Surrogate-model predictions

Compound & Symmetry & Case & Theory & Remark & Result \\
\hline
wurtzite ZnO & - & complex of a S_O substitution and a N_i interstitial & ML-HSE06 & shallow levels aren't counted & +4/+2 level below the conduction band minimum 2.33 eV \\
monoclinic HfO2 & - & Na interstitial beside O at a Hf site & ML-predicted HSE06 & - & pair binding energy for a Fermi level at mid-gap 1.13 eV \\
corundum (Al2O3) & - & 1NN complex of Ga on the Al sublattice with N substituting for O & ML-estimated HSE06 & shallow levels aren't counted & position of the +4/+3 level above the VBM 0.11 eV \\
wurtzite AlN & P63mc & B at a site normally held by Al and Mn at a site normally held by Al on neighbouring sites & ML-HSE06 & - & energy released by the reaction B_Al(0) + Mn_Al(-1) → B_Al–Mn_Al(-1) 0.2 eV \\
4H-SiC & P63mc & boron on the carbon site beside an Al_C substitution & ML-HSE06 & shallow levels aren't counted & ε(0/-1) − E_V 1.47 eV \\
Hf0.5Zr0.5O2 in hafnia's polar orthorhombic form, with Hf and Zr in alternate (001) planes & - & Ag on Hf's site next to Sc on Hf's site & estimated HSE06 & shallow levels aren't counted & -2/-3 ionization level above the VBM 1.85 eV \\
cuprite Cu2O & - & nearest-neighbor pair of nitrogen substituting for oxygen and manganese substituting for copper & ML-estimated HSE06 & shallow levels aren't counted & transition level for +1/0 relative to the VBM 1.02 eV \\
h-BN & P63/mmc & Be on B's site next to interstitial Cr & ML-HSE06 & - & pair binding energy (Be_B(-1) + Cr_i(0) → Be_B–Cr_i(-1)) 0.92 eV \\
α-quartz SiO2 & - & O vacancy next to an extra, interstitial F atom & ML-predicted HSE06 & - & binding energy (attraction positive) for v_O(0) + F_i(-1) → v_O–F_i(-1) 0.49 eV \\
2H-WSe$_{2}$ & - & interstitial vanadium atom paired with an interstitial copper atom & ML-estimated hybrid DFT (HSE06) & - & binding energy (isolated defects minus complex) for (Cu$_{\mathrm{i}}$–vanadium$_{\mathrm{i}}$)$^{••}$ formed from Cu$_{\mathrm{i}}^{•}$ + vanadium$_{\mathrm{i}}^{•}$ -0.05 eV \\
diamond cubic Si & Fd-3m & B on Si's site next to interstitial vanadium (V, which isn't a vacancy) & ML-HSE06 & - & E_bind (B(Si)⁻¹ + vanadiumᵢ⁺¹ -> (B(Si)-vanadiumᵢ)⁰, positive = bound) 0.56 eV \\
zircon-type ZrSiO4 & - & C_O substitutional defect directly beside Sn at a site normally held by Zr & estimated HSE06 & shallow levels aren't counted & energy of the 0/-1 transition above the valence band top 3.39 eV \\